Compound, Functional, Remark, Separation work [J/m2]
P63/mmc MoTe2(0001) on P-3m1 La2O2Se(0001), ML-r²SCAN+rVV10, this method failed a lab check, 0.4